# Values estimated by a neural network for possibly hypothetical materials (not calculations)

With ML-DFT (r2SCAN), we obtain for Mg$_9$Zn$_3$Ga$_4$Ag$_2$ in #160 an E$_{form}$ of -0.10 eV/atom.
With ML-r²SCAN+rVV10 with HSE06 band edges, we obtain for the Cu(100)/ML WSi$_2$N$_4$ junction (remark: this method failed a lab check) a Φ$_{Bn}$ of 0.69 eV.
With ML-r²SCAN+rVV10, we obtain for Ca$_2$Zn$_2$As$_2$S in #166 a G-modulus of 44.4 GPa.
Calculations on TiO$_2$(100) [P4$_2$/mnm] on Ba$_3$P$_{14}$(010) [P2$_1$/c] with ML-r²SCAN+rVV10 with HSE06 band edges yield a valence band offset E$_v$(TiO$_2$) − E$_v$(Ba$_3$P$_{14}$) of -1.94 eV.
With ML-DFT (r2SCAN), we obtain for the (0 0 1) face of SrC$_4$O$_9$ in #59 an ionization energy of 7.71 eV.
Calculations on AgScTe2 in P-3m1 with ML-r²SCAN+rVV10 yield an E$_{form}$ of -0.91 eV/atom.
With ML-r²SCAN+rVV10, we obtain for Na$_4$CdP$_2$ in #31 (at 300 kelvin) a lattice thermal conductivity κ$_l$ in the absence of isotopic disorder of 1.09 W m⁻¹ K⁻¹.
With an ML model of a dielectric-dependent hybrid+SOC, we obtain for the PbSn₀.₅Ti₀.₅O₃–BiAl₀.₂₅Sc₀.₇₅O₃ heterointerface (substrate: LaAl₀.₅Y₀.₅O₃(001)) (remark: this method failed a lab check) a conduction band offset E$_c$(BiAl$_{0.25}$Sc$_{0.75}$O$_3$) − E$_c$(PbSn$_{0.5}$Ti$_{0.5}$O$_3$) of 0.32 eV.
Calculations on S vacancy in Ag2HgGeS4 in Pmn21 with ML-r²SCAN with HSE06 band edges (remark: further charges may be stable) yield a (−/0) CTL above the VBM of 1.18 eV.
Calculations on TiTeO$_4$ in #14 with ML-r²SCAN+U yield a m$_h$* of 1.49 mₑ.
With ML-DFT (r2SCAN), we obtain for a-Fe$_{0.57}$Li$_{0.39}$Ti$_{0.04}$ (remark: a learned potential made the glass) a formation energy per atom of 0.16 eV/atom.
Calculations on SrRhCuIn in #143 with ML-DFT (r2SCAN) yield a bare plasma frequency ω$_{pl}$ of 4.09 eV.
With ML-DFT (r2SCAN), we obtain for LiTaF$_6$ in #148 an electron band mass of 23.5 mₑ.
With ML-DFT (PBEsol), we obtain for Zr$_8$CO$_3$ in #12 a bulk modulus B$_0$ of 159 GPa.
Calculations on As on In's site in Sr3In2As4 in C2/c with ML-r²SCAN+rVV10 with HSE06 band edges (remark: further charges may be stable) yield a (−/0) CTL above the VBM of 1.06 eV.
Calculations on Ca$_3$Y$_2$Te$_2$SeO$_2$ in #160 with ML-DFT (r2SCAN) yield an E$_{form}$ of -2.38 eV/atom.
Calculations on the interface of Al$_{0.8125}$Ga$_{0.1875}$Sb with MgS$_{0.1875}$Se$_{0.8125}$, (001) orientation, at the in-plane lattice constant of GaSb with ML-HSE06+SOC (remark: this method failed a lab check) yield a valence band offset E$_v$(Al$_{0.8125}$Ga$_{0.1875}$Sb) − E$_v$(MgS$_{0.1875}$Se$_{0.8125}$) of 2.18 eV.
Calculations on substitutional arsenic on the sulfur site in GeS$_2$ in #142 (growth conditions most conducive to defect formation) with ML-r²SCAN+rVV10 with HSE06 band edges (remark: further charges may be stable) yield a formation energy ΔE$_f$ with the Fermi level at the center of the bandgap of 1.27 eV.
Calculations on IOCl in #166 with ML-r²SCAN+rVV10 yield a m$_h$* of 1.87 mₑ.
With ML-DFT (r2SCAN), we obtain for Ca$_5$Ta$_8$Mn$_5$O$_{30}$ in #165 a m$_h$* of 19.3 mₑ.
With ML-r²SCAN+rVV10 with HSE06 band edges, we obtain for the CuPd(110)/CeO$_2$(110) (fluorite structure) interface a Φ$_{Bn}$ of 1.07 eV.
Calculations on the (11$\bar{2}$0) face of Sc$_4$Ti$_2$Ge$_5$C$_3$ in #164 with ML-DFT (r2SCAN) yield a work function Φ of 3.76 eV.
Calculations on BiC$_2$O$_2$Cl$_2$ in #1 with ML-DFT (r2SCAN) yield a predicted band-gap energy of 2.85 eV.
Calculations on Na2Sr2ZrPb11Se12S4 in P21/m with ML-DFT (r2SCAN) yield a bulk modulus B$_0$ of 45.7 GPa.
With ML-r²SCAN with HSE06 band edges, we obtain for a gallium interstitial in CdGaAsS in #31 (growth conditions most conducive to defect formation) (remark: further charges may be stable) a formation energy ΔE$_f$ with the Fermi level at the center of the bandgap of 2.15 eV.
Calculations on HfCr$_3$C$_4$ in #166 with ML-DFT (r2SCAN) yield an electron-phonon resistivity at 300 K of 95 μΩ cm.
Calculations on Li$_2$MgGeO$_4$ in #31 with ML-hybrid DFT (HSE06) yield an electronic contribution to the dielectric constant of 2.74.
Calculations on SrSnO$_3$(010) [Pnma]/CuGaSe$_2$(103) [I$\bar{4}$2d] with ML-r²SCAN+rVV10 (remark: this method failed a lab check) yield an ideal work of separation (W$_{sep}$) of 1.03 J m-2.
With ML-r²SCAN+rVV10, we obtain for amorphous In42Sb34Ga14Al10 oxide (remark: a learned potential made the glass) a tensile modulus of 110 GPa.
Calculations on Cs vacancy in CsAsSe3 in P21 with ML-hybrid DFT (HSE06) (remark: further charges may be stable) yield a (−/0) CTL above the VBM of 0.31 eV.
With ML-r²SCAN with HSE06 band edges, we obtain for a Ni$_3$Si/GaN(000$\bar{1}$) Schottky junction (remark: this method failed a lab check) a Φ$_{Bn}$ of 0.70 eV.
Calculations on Li$_8$Co$_9$Ni$_6$ in #71 with ML-DFT (r2SCAN) yield a bare plasma frequency ω$_{pl}$ of 4.32 eV.